Pm-3m SrTiO3(110) on P-4m2 AlGaAs2(100) [zincblende (110)] was studied in ML-r2SCAN+rVV10 with HSE06 band edges, where its Ev(SrTiO3) - Ev(AlGaAs2) equals -3.3 eV.
Within ML-r2SCAN+rVV10 with HSE06 band edges, monoclinic BiVO4 (11-1) on top of hexagonal BN (0001) is found to have an Ev(BiVO4) - Ev(BN) of 0.2 eV.
cubic ZnS (110) on top of cubic Si (111) was studied in ML-r2SCAN+rVV10 with HSE06 band edges, where its Ev(ZnS) - Ev(Si) equals -1.8 eV.
P-3m1 La2O3(0001) on Fd-3m Si(100), fit 3 was studied in ML-r2SCAN+rVV10 with HSE06 band edges, where its Ev(La2O3) - Ev(Si) equals -3.0 eV.
Within ML-r2SCAN+rVV10 with HSE06 band edges, orthorhombic Ag3PSe4 (010) on top of tetragonal Tb2O2Te (102) (remark: 4f levels left out) is found to have an Ev(Ag3PSe4) - Ev(Tb2O2Te) of -0.7 eV.
trigonal SnSe2 (0001) on top of anti-Ruddlesden-Popper Ca4P2O (101) was studied in ML-r2SCAN+rVV10 with HSE06 band edges, where its Ev(SnSe2) - Ev(Ca4P2O) equals -0.7 eV.
Fm-3m KH(100) on Fm-3m K2Se(110) was studied in ML-r2SCAN+rVV10 with HSE06 band edges, where its Ev(KH) - Ev(K2Se) equals -0.5 eV.
Within ML-r2SCAN+rVV10 with HSE06 band edges, monoclinic Ca3V2O8 (100) on top of tetragonal CuAlS2 (101) is found to have an Ev(Ca3V2O8) - Ev(CuAlS2) of -3.0 eV.
fluorite-type HgF2 (100) on top of zinc-blende AlSb (110), coincidence cell 2 was studied in ML-r2SCAN+rVV10 with HSE06 band edges, where its Ev(HgF2) - Ev(AlSb) equals -2.3 eV.
Within ML-r2SCAN+rVV10 with HSE06 band edges, tetragonal Sr2TiO4 (001) on top of orthorhombic InGaN2 (100) [wurtzite (11-20)] is found to have an Ev(Sr2TiO4) - Ev(InGaN2) of -2.2 eV.
Within ML-r2SCAN+rVV10 with HSE06 band edges, orthorhombic Ba3P4 (110) on top of hexagonal WSe2 (0001) is found to have an Ev(Ba3P4) - Ev(WSe2) of 0.7 eV.
trigonal SnSe2 (0001) on top of cubic GaP (110) was studied in ML-r2SCAN+rVV10 with HSE06 band edges, where its Ev(SnSe2) - Ev(GaP) equals -0.4 eV.
orthorhombic Zn2SnO4 (010) [spinel (110)] on top of pyrochlore Lu2Sn2O7 (110) was studied in ML-r2SCAN+rVV10 with HSE06 band edges, where its Ev(Zn2SnO4) - Ev(Lu2Sn2O7) equals 0.7 eV.
cubic Si (111) on top of hexagonal K3Bi (0001) was studied in ML-r2SCAN+rVV10 with HSE06 band edges, where its Ev(Si) - Ev(K3Bi) equals -0.1 eV.
cubic Si (110) on top of trigonal SrZn2As2 (10-11) was studied in ML-r2SCAN+rVV10 with HSE06 band edges, where its Ev(Si) - Ev(SrZn2As2) equals -0.3 eV.
tetragonal PrOBr (001) on top of cubic CaS (100) was studied in ML-r2SCAN+rVV10 with HSE06 band edges (remark: 4f levels left out), where its Ev(PrOBr) - Ev(CaS) equals -2.2 eV.
Within ML-r2SCAN+rVV10 with HSE06 band edges, rhombohedral Ca2AsI (10-14) on top of orthorhombic LaOS (201) is found to have an Ev(Ca2AsI) - Ev(LaOS) of 0.5 eV.
Within ML-r2SCAN+rVV10 with HSE06 band edges, tetragonal BAsO4 (100) on top of cubic InP (111)B, coincidence cell 2 is found to have an Ev(BAsO4) - Ev(InP) of -5.1 eV.
trigonal SnSe2 (0001) on top of tetragonal CuGaS2 (101) was studied in ML-r2SCAN+rVV10 with HSE06 band edges, where its Ev(SnSe2) - Ev(CuGaS2) equals -0.4 eV.
hexagonal InGaO3 (11-20) on top of trigonal SrZn2As2 (10-11) was studied in ML-r2SCAN+rVV10 with HSE06 band edges, where its Ev(InGaO3) - Ev(SrZn2As2) equals -3.2 eV.
Within ML-r2SCAN+rVV10 with HSE06 band edges, R-3m KErTe2(10-14) on I41/amd ZrSiO4(100) (remark: 4f levels left out) is found to have an Ev(KErTe2) - Ev(ZrSiO4) of 4.2 eV.
tetragonal PbTiO3 (100) on top of cubic RuSi (100) was studied in ML-r2SCAN+rVV10 with HSE06 band edges, where its Ev(PbTiO3) - Ev(RuSi) equals -1.9 eV.
Within ML-r2SCAN+rVV10 with HSE06 band edges, trigonal GeO2 (10-10) on top of rhombohedral KDyS2 (10-14) (remark: 4f levels left out) is found to have an Ev(GeO2) - Ev(KDyS2) of -2.5 eV.
Within ML-r2SCAN+rVV10 with HSE06 band edges, tetragonal CuGaSe2 (101) on top of rhombohedral Bi2Te3 (0001) is found to have an Ev(CuGaSe2) - Ev(Bi2Te3) of 0.2 eV.
Within ML-r2SCAN+rVV10 with HSE06 band edges, zinc-blende ZnTe (110) on top of rhombohedral CrGeTe3 (0001) is found to have an Ev(ZnTe) - Ev(CrGeTe3) of -0.2 eV.
R-3m Ba3V2O8(01-12) on P63/mmc MoTe2(0001) was studied in ML-r2SCAN+rVV10 with HSE06 band edges, where its Ev(Ba3V2O8) - Ev(MoTe2) equals -2.1 eV.
Fm-3m RbF(100) on R-3m RbPrSe2(10-11) was studied in ML-r2SCAN+rVV10 with HSE06 band edges (remark: 4f levels left out), where its Ev(RbF) - Ev(RbPrSe2) equals -2.7 eV.
tetragonal AlGaAs2 (100) [zincblende (110)] on top of perovskite YScO3 (001) was studied in ML-r2SCAN+rVV10 with HSE06 band edges, where its Ev(AlGaAs2) - Ev(YScO3) equals 2.9 eV.
Within ML-r2SCAN+rVV10 with HSE06 band edges, cubic RbCl (100) on top of InSe (0001) (P63/mmc) is found to have an Ev(RbCl) - Ev(InSe) of -1.5 eV.
Within ML-r2SCAN+rVV10 with HSE06 band edges, R-3m Bi2GeTe4(0001) on I-42d CuInSe2(110) is found to have an Ev(Bi2GeTe4) - Ev(CuInSe2) of -0.1 eV.
zinc-blende ZnTe (110) on top of cubic RbAu (110) was studied in ML-r2SCAN+rVV10 with HSE06 band edges, where its Ev(ZnTe) - Ev(RbAu) equals -0.5 eV.
Within ML-r2SCAN+rVV10 with HSE06 band edges, trigonal TiS2 (0001) on top of cubic CdTe (110) is found to have an Ev(TiS2) - Ev(CdTe) of -0.2 eV.